Estimates from a network trained on simulations.

We ran ML-DFT-r2SCAN on As1 Ba1 F7 (space group R-3m, #166) and found that its static k value is 7.3.
When KLiFe(PO4)F (space group Pnma) is calculated with ML-DFT-HSE06, the predicted VBM–CBM gap is 4.07 eV.
When Ag2TcF6 (space group P21/c) is calculated with ML-DFT-HSE06, the high-frequency dielectric constant is 2.63.
When a Ra self-interstitial (Ra<sub>i</sub>) in O5 Ra3 Si1 (space group I4/mcm, #140) is calculated with ML-r²SCAN with HSE06 band edges (remark: further charges may be stable), the E(+/0) - E<sub>VBM</sub> is 3.88 eV.
We ran ML-r²SCAN+rVV10 on Ba8 Rh3 S1 (space group R-3m, #166) and found that its compression modulus is 13.6 GPa.
When amorphous As<sub>37</sub>Ge<sub>38</sub>Te<sub>25</sub> is calculated with ML-r²SCAN+rVV10 (remark: a learned potential made the glass), the elastic modulus (E) is 35.3 GPa.
When In0.4375Al0.5625As/Cd0.25Mg0.75Se on AlSb(110) is calculated with ML-HSE06 + spin-orbit coupling (remark: this method failed a lab check), the conduction band discontinuity ΔE<sub>c</sub> (positive if higher in Cd<sub>0.25</sub>Mg<sub>0.75</sub>Se) is 0.39 eV.
We ran ML-DFT-HSE06 on NaAg2AsS4 (space group I-42m) and found that its predicted VBM–CBM gap is 1.84 eV.